## Ca₃O₇Ti₂ (space group I4/mmm, No. 139), Nb_Ti center
ML-HSE results
remark: further charges may be stable
(0/−) level relative to the valence band maximum: 3.8 eV

## CdGeNa₂Se₃Te (space group Cm, No. 8), Li_Cd center
ML-HSE results
remark: further charges may be stable
(0/−) level relative to the valence band maximum: 0.2 eV

## K₃H₂₁C₁₇N₉Cl₃O₁₅ (space group P2₁2₁2, No. 18), V_N center
ML-DD-RSH-CAM results
remark: further charges may be stable
(0/−) level relative to the valence band maximum: 4.7 eV

## monoclinic barium disilicate, Al_Si center
ML-r²SCAN with HSE06 band edges results
remark: further charges may be stable
(0/−) level relative to the valence band maximum: 1.7 eV

## CsDyS4 (space group P4/nbm), As on S's site
ML-HSE results
remark: further charges may be stable; 4f levels left out
(0/−) level relative to the valence band maximum: 0.6 eV

## MgSi2Se5 (space group I-4m2), Sn on Mg's site
ML-r²SCAN+rVV10 with HSE06 band edges results
remark: further charges may be stable
(0/−) level relative to the valence band maximum: 2.0 eV

## MgWO₄ (magnesium wolframate) (space group Pc, No. 7), Ta_W center
ML-DD-RSH-CAM results
remark: further charges may be stable
(0/−) level relative to the valence band maximum: 2.0 eV

## Li₃AlF₆ (lithium aluminum hexafluoride) (space group Pna2₁, No. 33), O_F center
ML-HSE results
remark: further charges may be stable
(0/−) level relative to the valence band maximum: 4.4 eV

## YBiO3 (space group R3c), N on O's site
ML-r²SCAN with HSE06 band edges results
remark: further charges may be stable
(0/−) level relative to the valence band maximum: 1.5 eV

## BaSe3 (space group P-421m), N on Se's site
ML-r²SCAN+rVV10 with HSE06 band edges results
remark: further charges may be stable
(0/−) level relative to the valence band maximum: 1.2 eV

## Ba2GaNbO6 (space group I4/m), O vacancy
ML-r²SCAN with HSE06 band edges results
remark: further charges may be stable
(0/−) level relative to the valence band maximum: 4.0 eV

## Be₃Cl₁₀F₅Na₉ (space group Pccn, No. 56), Sn_Be center
ML-r²SCAN with HSE06 band edges results
remark: further charges may be stable
(0/−) level relative to the valence band maximum: 5.3 eV

## Cu2CdSiTe2Se2 (space group C2), Te vacancy
ML-DD-RSH-CAM results
remark: further charges may be stable
(0/−) level relative to the valence band maximum: 1.3 eV

## BeZnSi2As4 (space group I-4), As vacancy
ML-HSE results
remark: further charges may be stable
(0/−) level relative to the valence band maximum: 0.8 eV

## ordered Ga₀.₅Al₀.₅Sb (space group Pmn2₁, No. 31), Sn_Sb center
ML-HSE results
remark: further charges may be stable
(0/−) level relative to the valence band maximum: 0.0 eV

## CdErFrTe₃ (space group Cmcm, No. 63), V_Fr center
ML-r²SCAN+rVV10 with HSE06 band edges results
remark: further charges may be stable; 4f levels left out
(0/−) level relative to the valence band maximum: 0.1 eV

## ordered Mg₀.₅Hg₀.₅Te₀.₂₅Se₀.₇₅ (space group C2, No. 5), Li_Mg center
ML-DD-RSH-CAM results
remark: further charges may be stable
(0/−) level relative to the valence band maximum: 0.3 eV

## In₆O₁₂Te (space group R-3, No. 148), F_Te center
ML-r²SCAN with HSE06 band edges results
remark: further charges may be stable
(0/−) level relative to the valence band maximum: 1.7 eV

## ordered BeSn₀.₅Ge₀.₅As₂ (space group I-4, No. 82), Pr_Sn center
ML-r²SCAN with HSE06 band edges results
remark: further charges may be stable; 4f levels left out
(0/−) level relative to the valence band maximum: 0.0 eV

## AlGa₂N₃ (space group Imm2, No. 44), Mg_Al center
ML-DD-RSH-CAM results
remark: further charges may be stable
(0/−) level relative to the valence band maximum: 0.9 eV

## ordered Mg₀.₁₂₅Cd₀.₈₇₅Te (space group F-43m, No. 216), Li_Cd center
ML-HSE results
remark: further charges may be stable
(0/−) level relative to the valence band maximum: 0.1 eV

## AlCuTe₄Zn₂ (space group I-42m, No. 121), N_Te center
ML-DD-RSH-CAM results
remark: further charges may be stable
(0/−) level relative to the valence band maximum: 0.1 eV

## FeTe₂ (iron ditelluride) (space group Pnnm, No. 58), Nb_Te center
ML-HSE results
remark: further charges may be stable
(0/−) level relative to the valence band maximum: 0.6 eV

## Ca₂N₃V (space group Cmce, No. 64), Hᵢ center
ML-DD-RSH-CAM results
remark: further charges may be stable
(0/−) level relative to the valence band maximum: 2.6 eV

## cubic hafnium molybdate (space group P2₁3, No. 198), Ta_Hf center
ML-HSE results
remark: further charges may be stable
(0/−) level relative to the valence band maximum: 4.4 eV

## GaInO₃ (space group R-3, No. 148), Mg_In center
ML-r²SCAN with HSE06 band edges results
remark: further charges may be stable
(0/−) level relative to the valence band maximum: 1.1 eV

## Al₇N₈Y (space group Cm, No. 8), Ga_Al center
ML-r²SCAN with HSE06 band edges results
remark: further charges may be stable
(0/−) level relative to the valence band maximum: 4.7 eV

## Cu₂SiTe₄Zn (space group I-42m, No. 121), N_Te center
ML-HSE results
remark: further charges may be stable
(0/−) level relative to the valence band maximum: 0.0 eV

## P₃Ru (space group P-1, No. 2), W_P center
ML-HSE results
remark: further charges may be stable
(0/−) level relative to the valence band maximum: 1.4 eV

## Al₂InSb₃ (space group Cc, No. 9), Sn_Sb center
ML-r²SCAN+rVV10 with HSE06 band edges results
remark: further charges may be stable
(0/−) level relative to the valence band maximum: 0.1 eV

## Ta2O5 (space group C2/m), Ta vacancy
ML-r²SCAN with HSE06 band edges results
remark: further charges may be stable
(0/−) level relative to the valence band maximum: 1.5 eV

## Ca₃Ga₂N₄ (space group C2/c, No. 15), Mg_Ca center
ML-r²SCAN with HSE06 band edges results
remark: further charges may be stable
(0/−) level relative to the valence band maximum: 3.1 eV